Estimated by a model fitted to DFT

With ML-estimated r2SCAN, we obtain for Al on Zn moving with a neighbouring V_Zn carrying total charge -1 in ZnS (zinc-blende) a migration energy of 1.63 eV. Calculations on Sb on interstitial sites [+1] in ZnSe in F-43m (zinc-blende) with estimated HSE06 yield a migration barrier of 0.63 eV. Calculations on antimony migration by the interstitial mechanism in Cu2O in Pn-3m (cuprite, charge +1) with surrogate r2SCAN yield an energy barrier for diffusion (excluding formation) of 0.59 eV. With ML-estimated r2SCAN, we obtain for migration of interstitial Pt in ZnTe in F-43m (zinc-blende, charge 0) a rate-limiting migration barrier of 0.55 eV.